Surrogate-model predictions

| Formula | Space group | System | Functional | Migration barrier [eV] |
|---|---|---|---|---|
| BN | P63/mmc | Pt migration by the interstitial mechanism, hexagonal, charge +2 | ML-estimated DFT-r2SCAN | 0.57 |
| germanium (Ge) | - | antimony–vacancy pair moving on the germanium sublattice, neutral charge state | ML-estimated DFT-r2SCAN | 0.95 |
| titanium(III) nitride (TiN) | - | barium–vacancy pair moving on the titanium sublattice | ML-predicted DFT-r2SCAN | 4.19 |
| gallium monoarsenide (GaAs) | - | diffusion of interstitial rhenium, 3+ charge state | ML-estimated DFT-r2SCAN | 1.6 |